At the ML-r²SCAN with hybrid band edges level, a-Lu0.9Y0.1O1.5/4H-SiC (remark: a learned potential made the glass; this method failed a lab check) shows a conduction-band offset (insulator minus the semiconductor) of -0.07 eV. According to ML-r²SCAN with hybrid band edges, a-Zr0.8Si0.2O2/Ge (remark: a learned potential made the glass; this method failed a lab check) has a conduction-band offset (insulator minus the semiconductor) of 2.43 eV.